These calculated values have been blurred a little, so none is exact.

Within approximate r2SCAN, the migration barrier for 3D diffusion for the Ga–vacancy pair moving on the Mo sublattice in molybdenum (Im-3m, bcc) comes to about 1.79 eV.
The approximate r2SCAN (VASP, on a learned potential's structure, mesh ang: 32) value of the GB segregation energy E_seg per defect for a Σ7(123) grain boundary in Mo with C in hole 3 is -1.80 eV.
Within approximate r2SCAN+rVV10, the interfacial work of separation for cubic Ba2MgWO6 (111) on tetragonal CdAs2 (110) comes to 1.16 J/m^2.
We consider cubic RuSi (100) on B1 MgO (100), for which the approximate r2SCAN+rVV10 interfacial work of separation is 1.34 J/m^2.
As for the InAs/In0.9375Al0.0625As0.625P0.375 heterojunction on a (001) GaSb substrate, the valence band lineup (InAs measured from In0.9375Al0.0625As0.625P0.375) with approximate HSE06 + SOC comes out at 0.3 eV.
Note on a defect pair of a S-for-C substitution and a vanadium-for-Si substitution in 4H-carborundum: binding energy for neutral pair from neutral constituents (positive if bound) with approximate HSE06 is 2.64 eV.
